Machine-learning estimates for materials that may not exist.

formula & space group & case & functional & result \\
\hline
FeSeF7 & P-3m1 & (0001) surface & ML-r2SCAN+U & directionally averaged tensile surface stress -0.07 N/m \\
Ba$_{2}$Sb & P4/nmm & - & ML-r2SCAN+rVV10 & resistivity–mean free path product along the worst axis 362 ×10⁻¹⁶ Ω m² \\